Surrogate-model predictions for possibly hypothetical materials (not simulated directly):

We ran ML-r²SCAN with HSE06 band edges on F on S's site in Zn2SeS (space group P-4m2) (in the growth that favours it most) (remark: further charges may be stable) and found that its formation energy with Fermi level at valence band top (charge -1) is 3.7 eV.
When Na₂PtC₂ (space group P3̄m1, no. 164) (temperature: 300 K) is calculated with ML-r²SCAN, the heat capacity weighted anharmonic linewidth percent of frequency is 3.5.
We ran ML-r²SCAN+U on Ce₂Ta₂O₇Cl₂ (space group C2/m, no. 12) and found that its mean sound speed is 3.1 km/s.
When ZnNiFeScO5 (space group P3m1) is calculated with ML-r²SCAN+U+rVV10 and HSE06, the electronic polarisability is 13 Å³ per formula unit.
When Ba₃Cu₂O₄Br₂ (space group I4/mmm, no. 139) is calculated with ML-r²SCAN, the vibrational free energy (298 K) is -13 meV/atom.
We ran ML-r²SCAN+rVV10 on NaBiSe₂ (space group R3̄m, no. 166) (temperature: 300 K) and found that its median speed (heat carriers) is 1.7 km/s.
When Sc4LaN5 (space group I4/mmm) is calculated with ML-r²SCAN, the Debye temperature is 667 K.
When Pd replacing In in CdInPSe (space group R3m, no. 160) is calculated with ML-r²SCAN+rVV10, against HSE06's band edges, the defect's deepest level, from the nearer band edge is 0.6 eV.